# Machine-learning estimates

According to ML-r2SCAN with HSE06 band edges, a Mo-on-vanadium substitution (Mo_V) in distrontium divanadate [No. 12] (remark: further charges may be stable) has a transition level above valence band (+1/0) of 3.80 eV.

According to an ML model of the study of adsorption in HSE06 (starting from r2SCAN's structures), the TcRh(0 1 0) surface [No. 62] has an adsorption energy of CO by HSE06 of -2.02 eV.